Estimates for ideal, clean interfaces

Compound, Functional, Remark, Result
CuTe(001)/ZnSiAs2(110) stack, ML-estimated r2SCAN+rVV10, this method failed a lab check: work of separation, ideal work of separation (W_sep) 0.2 J/m²
Pm-3m TiIr3(100) on Fd-3m HfMo2(100), ML-estimated r2SCAN+rVV10, -, ideal work of separation (W_sep) 6.1 J/m²
MgPd(110)/LaMg2(100) stack, ML-estimated r2SCAN+rVV10, -, ideal work of separation (W_sep) 1.9 J/m²
V3S(101)/Ti2AlN(0001) stack, ML-estimated r2SCAN+rVV10, -, ideal work of separation (W_sep) 4 J/m²
WC(11-20)/Mo3Si(100) stack, ML-estimated r2SCAN+rVV10, -, ideal work of separation (W_sep) 5.7 J/m²
InAs(111)A/Na2Se(111) stack, ML-estimated r2SCAN+rVV10, -, ideal work of separation (W_sep) 0.4 J/m²
Sr2Nb5O9(001)/AlInP2(100) [zincblende (110)] stack, ML-estimated r2SCAN+rVV10, this method failed a lab check: work of separation, ideal work of separation (W_sep) 1 J/m²
AgMg(110)/β-gallia-structured Ga2O3(100) interface, ML-estimated r2SCAN+rVV10, this method failed a lab check: a work of adhesion's change between two substrates, separation work 0.8 J/m²